A machine-learned model estimated all of the following values to approximate the stated functional; they are not calculations or measurements. Some random noise has been added.

Method: ML-predicted r2SCAN meta-GGA; property: segregation energy (minimum dopant energy over interface sites minus its energy within the semiconductor); structure: an interstitial tantalum atom at the buried interface of PdCoO₂-covered Si(111) (remark: an idealized interface); value: about -1.8 eV.
Based on ML-predicted r2SCAN meta-GGA, the segregation energy (minimum dopant energy over interface sites minus its energy within the semiconductor) for interstitial sodium at the buried interface of TiAl₃-covered Si(001) (remark: an idealized interface) is estimated at -0.6 eV.
Note that the ML-predicted HSE06 hybrid DFT interstitial binding energy (relative to the existing neutral cluster and a distant neutral interstitial, positive if bound) for one vanadium atom in an interstitial position added to a complex of one vacancy and one Sb on adjoining lattice sites in Ge is about 2.75 eV.
In the ML-predicted HSE06 hybrid DFT description of a Cu interstitial defect neighboring B replacing Ge in α-quartz GeO₂ (No. 152), the pair binding energy for neutral pair from neutral constituents (energy cost of separating the pair) is about 4.7 eV.
In ML-predicted r2SCAN meta-GGA, the segregation energy associated with a substitutional phosphorus atom at the buried interface of PdGa₅ (relaxed from COD 1522867)-covered Si(110) (remark: an idealized interface) is about -1.19 eV.
